Learned estimates of DFT results (not calculations)

When amorphous 54.9SnO2–34.2ZrO2–7.3HfO2–3.6In2O3 (mol%) is calculated with ML-r2SCAN with HSE06's shift (remark: a learned potential made the glass; this method failed a lab check), the predicted optical band gap Eg from the Tauc plot is 3.5 eV.
We ran ML-r2SCAN with HSE06's shift on amorphous Nb67Ti33 oxide (remark: a learned potential made the glass; this method failed a lab check) and found that its predicted optical band gap Eg from the Tauc plot is 4.1 eV.
When amorphous As84W10Ti6 oxide is calculated with ML-r2SCAN with HSE06's shift (remark: a learned potential made the glass; this method failed a lab check), the predicted optical band gap Eg from the Tauc plot is 4.2 eV.
We ran ML-r2SCAN with HSE06's shift on amorphous 63Ta2O5–20La2O3–17Nb2O5 (mol%) (remark: a learned potential made the glass; this method failed a lab check) and found that its predicted optical band gap Eg from the Tauc plot is 4.6 eV.